Crystal & Space group & Case & Functional & Remark & Result \\
\hline
VNiSb$_{2}$ & Pnma, no. 62 & - & ML-r2SCAN & - & ρ(300 K) 57 uOhm cm \\
Na$_{4}$MoO$_{2}$S$_{2}$ & P-1, no. 2 & - & ML-r2SCAN & - & m$_{e}$* 4.4 m_e \\
BaLaPd2 & P42/nmc & - & ML-r2SCAN & - & plasma frequency 3.96 eV \\
ZnSnNb2O8 & P2 & - & ML-HSE06 & without LO-TO splitting & highest phonon wavenumber at q = 0 (without LO–TO splitting) 852 1/cm \\
amorphous silicon titanium oxide (Si$_{0.62}$Ti$_{0.38}$O$_{2}$) & - & - & ML-r²SCAN+rVV10 & a learned potential made the glass & formation energy E$_{f}$ -3.06 eV/atom \\
ZnTe/Zn$_{x}$Cd$_{1-x}$S (x = 0.625) heterostructure on InP(110) & - & - & ML-HSE06+SOC & this method failed a lab check & valence band offset E$_{v}$(ZnTe) − E$_{v}$(Zn$_{0.625}$Cd$_{0.375}$S) 1.37 eV \\
tetragonal Ba$_{2}$OTe(001) on a rhombohedral Sb$_{2}$TeSe$_{2}$(0001) substrate & - & - & ML-r²SCAN+rVV10 & this method failed a lab check & work of separation 0.30 J/m2 \\
Hf2S3N3 & Cc & - & ML-r²SCAN+rVV10 & - & shear modulus μ 27.3 GPa \\
Y$_{4}$Zn$_{2}$O & C2/m, no. 12 & - & ML-r2SCAN & - & shear modulus μ 36.7 GPa \\
BiZnO$_{3}$ & P-1, no. 2 & - & ML-r2SCAN & - & direction-averaged coefficient of linear thermal expansion (CLTE) at 300 K 8.6 10⁻⁶/K \\
W2IrN & P-6m2 & neutral W vacancy, W-rich & ML-r2SCAN & - & formation enthalpy 2.62 eV \\
YLiBe$_{4}$P$_{4}$ & P-1, no. 2 & - & ML-r²SCANh & - & estimated band gap 1.02 eV \\
monolayer MoSi2N4 on Fe(110) & - & - & ML-r²SCAN+rVV10 & - & unrelaxed work of adhesion 0.44 J/m2 \\
amorphous bismuth tantalum oxide (Ta/(Bi+Ta) = 0.26) & - & - & ML-r²SCAN+rVV10 & a learned potential made the glass & formation energy E$_{f}$ -1.91 eV/atom \\
amorphous silicon lanthanum aluminum oxide (La/(Si+La+Al) = 0.31, Al/(Si+La+Al) = 0.17) & - & - & ML-r²SCAN+rVV10 & a learned potential made the glass & mass density ρ$_{m}$ 3.90 g/cc \\
Mg$_{4}$V$_{2}$O$_{9}$(10-10) slab & P-3c1, no. 165 & from the bulk band edges & ML-HSE06 & - & VBM depth below vacuum 6.76 eV \\
Zr4PbC2 & Cmcm & - & ML-r2SCAN & - & shear modulus μ 84 GPa \\
Zr3Ir on AlGaSb2(001) & - & - & ML-r²SCAN with HSE06 band edges & this method failed a lab check & n-SBH 0.41 eV \\
Fd-3m La2Zr2O7(110) on P42/mnm MnF2(110) & - & - & ML-r²SCAN+rVV10 with HSE06 band edges & - & valence band offset E$_{v}$(La$_{2}$Zr$_{2}$O$_{7}$) − E$_{v}$(MnF$_{2}$) -0.42 eV \\
As$_{4}$Te$_{3}$ & Pnma, no. 62 & B interstitial (B$_{\mathrm{i}}$) & an ML model of the study of a defect (r²SCAN+rVV10, against HSE06's band edges) & further charges may be stable & E$_{form}$ (mid-gap Fermi level, growth conditions favoring the defect) 2.07 eV \\
V3PtC & Imma & - & ML-r2SCAN & - & shear modulus μ 121 GPa \\
SrCaSn & Pnma & Sb on Sn's site & ML-r²SCAN with HSE06 band edges & further charges may be stable & charge-state transition level (+1/0) referenced to the VBM 0.67 eV \\
1L WSi$_{2}$N$_{4}$ contacted by TiN(110) & - & - & ML-r²SCAN+rVV10 with HSE06 band edges & this method failed a lab check & n-SBH 0.11 eV \\
Rb2SrU2O7 & I4/mmm & - & ML-r²SCAN+U & - & m$_{e}$* 4.5 m_e \\
a-Ge–As–Se (6 at.% Ge, 24 at.% As and 70 at.% Se) & - & - & an ML model of a learned potential & - & ρ$_{mass}$ 4.15 g/cc \\
C$_{5}$H$_{13}$N$_{3}$O$_{4}$S & P-1, no. 2 & - & ML-r²SCAN+rVV10 & - & effective mass of holes 9.8 m_e \\
Cu$_{2}$P$_{2}$Se$_{3}$S$_{3}$ & P1, no. 1 & - & ML-r²SCAN+rVV10 & - & shear modulus μ 20.4 GPa \\
P63mc AlN(10-10) on P63/mmc Li3P(10-11), fit 2 & - & - & ML-r²SCAN+rVV10 with HSE06 band edges & - & valence band offset E$_{v}$(AlN) − E$_{v}$(Li$_{3}$P) -1.96 eV \\
Ba5Zn3InCuPt & Cmmm & - & ML-r²SCAN+rVV10 & - & heat of formation -0.32 eV/atom \\
Ni(NO3)2 & Pa-3 & - & ML-PBEsol & - & incompressibility 44.4 GPa \\
Zn$_{x}$Cd$_{1-x}$Se (x = 0.3125)/In$_{0.75}$Al$_{0.25}$As$_{0.625}$P$_{0.375}$ heterostructure on In$_{0.75}$Al$_{0.25}$As(001) & - & - & ML-HSE06+SOC & this method failed a lab check & conduction band offset E$_{c}$(In$_{0.75}$Al$_{0.25}$As$_{0.625}$P$_{0.375}$) − E$_{c}$(Zn$_{0.3125}$Cd$_{0.6875}$Se) 0.17 eV \\
Zr$_{3}$SeS$_{2}$ & P-6m2, no. 187 & - & ML-r2SCAN & - & incompressibility 140 GPa \\